Estimates, from a fitted model

Actually the ML-estimated highest Raman-active frequency of Tl₂DyCl₅ (thallium dysprosium chloride) is 6.5 THz.
Rb₂CoN₂ (rubidium cobalt nitride)'s room-temperature ML-estimated highest phonon frequency ω_max is 930 cm⁻¹.
Datasheet — FeMnPO
ML-estimated highest phonon frequency ........ 553 cm^-1
Recall: the ML-estimated highest phonon frequency of Ca3N is 400 cm⁻¹.
In contrast, GaTe₃ (gallium telluride) has an ML-estimated highest zone-centre phonon frequency of 227 cm⁻¹.
Key facts about Ca₂P₃Ge₃O₅F₁₅
• ML-estimated highest optical mode frequency: 1084 cm⁻¹
The standard ML-estimated highest optical mode frequency of Fe₂Te₃O₈ is 758 cm^-1.